Approximate values: calculated results with some random noise added.

Next is a complex of a substitutional Na impurity at the Cu site and a substitutional Zn impurity at the Cu site in cuprite Cu2O, where approximate HSE06 puts the association energy (neutral pair from neutral constituents, > 0 is attractive) at about 0.35 eV.
Evaluating the association energy (neutral pair from neutral constituents, > 0 is attractive) for Zn on Ga's site next to Zn on Ga's site in zinc-blende GaAs (F-43m) with approximate HSE06 gives -0.25 eV.
With exchange and correlation described by approximate HSE06, the association energy (neutral pair from neutral constituents, > 0 is attractive) for a complex of a substitutional Sc impurity at the Hf site and a substitutional Sc impurity at the Hf site in orthorhombic HfO2 (Pca2_1) is about 1.23 eV.
Our approximate HSE06 estimate of the association energy (neutral pair from neutral constituents, > 0 is attractive) for a complex of a substitutional Al impurity and a F interstitial defect in α-Ge is about 1.3 eV.
Evaluating the association energy (neutral pair from neutral constituents, > 0 is attractive) for a complex of a substitutional As impurity at the N site and a F interstitial defect in hexagonal GaN (remark: As_N–F_i can rearrange into a lower defect; F_i can rearrange into a lower defect) with approximate HSE06 gives about 0.79 eV.
Applied to a complex of a substitutional La impurity at the Hf site and a Li interstitial defect in baddeleyite-type HfO2, approximate HSE06 gives the association energy (neutral pair from neutral constituents, > 0 is attractive) as 5.03 eV.
Entry for a complex of a substitutional Mg impurity at the In site and a substitutional Mg impurity at the In site in zinc-blende InP (remark: the host may rearrange around Mg_In–Mg_In(0)): approximate HSE06 association energy (neutral pair from neutral constituents, > 0 is attractive) = -0.03 eV.
Approximate HSE06 association energy (neutral pair from neutral constituents, > 0 is attractive) for a complex of a substitutional B impurity at the Si site and a substitutional P impurity at the Si site in tetragonal HfSiO4 (I4_1/amd): about 5.72 eV.
For the association energy (neutral pair from neutral constituents, > 0 is attractive) for a complex of a substitutional N impurity at the O site and a substitutional Ta impurity at the Zr site in monoclinic ZrO2, the approximate HSE06 value is about 3.2 eV.
Based on approximate HSE06, the association energy (neutral pair from neutral constituents, > 0 is attractive) for Ca on Zr's site next to Ga on Zr's site in monoclinic ZrO2 (P21/c) (remark: the host may rearrange around Ca_Zr–Ga_Zr(0); the host may rearrange around Ca_Zr(0)) is estimated at 1.14 eV.
For the association energy (neutral pair from neutral constituents, > 0 is attractive) of a complex of a substitutional N impurity at the O site and an O monovacancy in cubic Cu2O (Pn-3m), approximate HSE06 yields 0.21 eV.
For the association energy (neutral pair from neutral constituents, > 0 is attractive) for a complex of a N-on-B antisite defect and a B monovacancy in h-BN (remark: v_B can rearrange into a lower defect), the approximate HSE06 value is 2.9 eV.
